## tetragonal TmNi₂Si₂(103) surface in #139
ML-RPBE results
adsorption energy of S by RPBE: -1.9 eV

## trigonal VCrGeC(101̄0) surface in #164
ML-r2SCAN results
work function: 4.2 eV

## trigonal Mg₂SeO in #156
ML-HSE06 results
estimated band gap: 2.8 eV

## orthorhombic Fe₅Ni₆Ir in #71, pair of Ni_Ir and Ir_Ni antisite defects, charge: 0
ML-r2SCAN results
energy to exchange two nearby atoms: -0.1 eV

## tetragonal Zr₃AlGa₅Rh₇ in #123
ML-r2SCAN results
bulk modulus: 185 GPa

## orthorhombic RbOH in #62, substitutional N on the O site
ML-r2SCAN with HSE06 band edges results
remark: further charges may be stable
transition level above valence band (0/-1): 3.6 eV

## orthorhombic ScPtSi in #62, pair of Si_Pt and Pt_Si antisite defects, charge: 0
ML-r2SCAN results
energy to exchange two nearby atoms: 1.8 eV

## TaTl3InBi3S11 in P-1
ML-r2SCAN+rVV10 results
hole mass: 1.4 m_e